# Properties predicted by machine learning for known or invented materials

ML-r²SCAN gives the (001) surface of tetragonal Ba2LaErO5 [I4/mcm, No. 140] (remark: 4f levels left out) an ionization energy of 3.27 eV.